Task: estimate the ML-r²SCAN result for SrPd3Zn9 [C2/m].
Answer: incompressibility 97 GPa

Q: What does ML-r²SCAN give for SrCo2Pt3 [Pnma]?
A: The E_f is -0.4 eV atom⁻¹.